Values estimated by a neural network for materials that may not exist (not simulated directly)

ML-r²SCAN run on WSi2 on ZnTe(110) finished: interface energy per unit area = 2.12 J/m^2
ML-r²SCAN run on PdSn/Si(100) metal-semiconductor junction finished: interface energy per unit area = 0.74 J/m^2